About these data: all values are estimated by a machine-learned model of the named method and are neither calculated nor measured. Some random noise has been added.

The value we adopt for the estimated r2SCAN impurity-modified work of separation of Ir(111) in contact with O-ended PtCoO2(0001) (delafossite structure) across an interface containing B at 3/4 monolayer coverage (remark: not checked against measurements) is about 3.9 J/m2.
Within estimated r2SCAN, the work of separation for Cu(111) deposited over C impurities at 1.2e15 cm⁻² on N-ended TaN(0001) (tungsten carbide structure) (remark: not checked against measurements) comes to 1.90 J/m².
The value we adopt for the estimated r2SCAN interfacial work of separation of a film of Ag(111) on baddeleyite-type HfO2(111) with S at 0.57 monolayer coverage at the interface (remark: not checked against measurements) is 0.0 J/m2.
Density functional theory with estimated r2SCAN+rVV10 puts the film-substrate work of separation (including relaxation, with the impurity remaining on the surface where it is more stable) for NiAl(110) on fluorite-type CoSi2(111) with Cl impurities at 9.2e14 cm⁻² between them (remark: this method has passed no lab check, and failed one on pairs that react) at 0.5 J/m².
Note that the estimated r2SCAN+rVV10 relaxed separation work (lower of the values for leaving the impurity on the film or on the substrate) for Mo(110) on TiO2-ended SrTiO3(001) (cubic perovskite structure) with Cl impurities at 8.2e14 cm⁻² where the two meet (remark: this method failed a lab check: a work of adhesion's change between two substrates) is about 0.47 J/m².
Note that the estimated r2SCAN relaxed film-substrate work of separation for an interface holding an amount of O equivalent to 0.50 ML between CuAu(101) and TaSi2(11-21) (C40 structure) (remark: not checked against measurements) is 0.8 J/m².
